Surrogate-model predictions for real and hypothetical materials.

monoclinic ZnGeAsP (#9), C_As
functional: ML-r2SCAN with HSE06 band edges
remark: further charges may be stable
transition level above valence band (0/-1): 0.01 eV

cubic Al4As3P (#215), Be_Al
functional: ML-HSE
remark: further charges may be stable
transition level above valence band (0/-1): 0.08 eV

tetragonal RbAuF4 (#140), V_F
functional: ML-r2SCAN with HSE06 band edges
remark: further charges may be stable
transition level above valence band (0/-1): 4.12 eV

monoclinic NaVO2F2 (#4), Fe_V
functional: ML-HSE
remark: further charges may be stable
transition level above valence band (0/-1): 2.18 eV